# Machine-learning estimates for possibly hypothetical materials

According to ML-DFT-r2SCAN, Pd2Ni2Sn (space group P42/mnm, tetragonal) has a lattice vibrational free energy at 1000 K of -417 meV per atom.
According to ML-DFT-r2SCAN, C12H13NO2 (space group P21, monoclinic) has a lattice vibrational free energy at 1000 K of 44 meV per atom.
At the ML-r2SCAN+rVV10 level, Sr3SbP (space group P21/c, monoclinic) shows a lattice vibrational free energy at 1000 K of -483 meV per atom.
At the ML-r2SCAN+U+rVV10 level, Rb4MnF6 (space group R-3c, rhombohedral) shows a lattice vibrational free energy at 1000 K of -415 meV per atom.